Task: estimate the ML-r2SCAN+rVV10 result for TaZn₂P₃ [No. 36].
Answer: gap slope with pressure -22 meV/GPa

Task: estimate the ML-DFT (r2SCAN) result for BaAu4Zr4O15 [P3c1].
Answer: gap slope with pressure 17 meV/GPa

Q: What does ML-r2SCAN+rVV10 give for Ge₄H₆CuN₈ [No. 14]?
A: The gap slope with pressure is 23 meV/GPa.

Task: estimate the ML-r2SCAN+rVV10 result for Ga4AgAs2PSe2 [C2/m].
Answer: gap slope with pressure 69 meV/GPa

Task: estimate the ML-DFT (r2SCAN) result for Rb3AuPb4 [Pmmn].
Answer: gap slope with pressure -74 meV/GPa

Task: estimate the ML-DFT (r2SCAN) result for Sr₂O(SO₄) [No. 12].
Answer: gap slope with pressure -6 meV/GPa

Q: What does ML-r2SCAN+rVV10 give for C₁₄H₁₀Ag₂N₂O₉ [No. 15]?
A: The gap slope with pressure is -72 meV/GPa.

Q: What does ML-r2SCAN+rVV10 give for Y2AgInTe4 [Cmcm]?
A: The gap slope with pressure is -120 meV/GPa.